## Ti3Ni5 in Cmmm
ML-DFT-r2SCAN results
plasma frequency: 3.12 eV

## KCu4AsS4 in P21
ML-DFT-r2SCAN results
predicted band gap: 1.36 eV

## lanarkite-type Pb2MoO5
ML-DFT-r2SCAN results
static dielectric constant: 20.9

## Ba0.5Sr0.5Zr0.5Hf0.5O3/sodium niobate heterojunction on a (001) K0.5Na0.5NbO3 substrate
an ML model of a dielectric-dependent hybrid with spin–orbit coupling results
remark: this method failed a lab check
hole barrier from the first layer into the second: -0.34 eV

## titanium (0001) on a lead telluride (100) substrate
ML-r2SCAN+rVV10 results
remark: this method failed a lab check
work of separation: 2.38 J/m²

## a-La-Si-Al-O (cation ratio La:Si:Al = 46:38:16)
ML-DFT-r2SCAN results
remark: a learned potential made the glass
static dielectric constant: 13.9

## Ag(001) on MgAl2O4(001) (spinel structure)
ML-r2SCAN+rVV10 results
remark: this method failed a lab check
work of separation: 0.66 J/m²

## HgBe7Te8 in P1
ML-DFT-r2SCAN results
formation energy: -0.40 eV/atom

## alpha-Ta, dilute Mo solute
ML-DFT-r2SCAN results
heat of solution from its element: -0.34 eV

## a-Tm0.9La0.1O1.5 gate dielectric on 4H-SiC
ML-r2SCAN with hybrid band edges results
remark: a learned potential made the glass; this method failed a lab check; 4f levels left out
electron barrier: -0.02 eV

## SnGa (130) in No. 63
ML-DFT-r2SCAN results
work function: 4.23 eV

## amorphous Co61B34Al5 oxide
ML-r2SCAN+rVV10 results
remark: a learned potential made the glass
Young's modulus: 83 GPa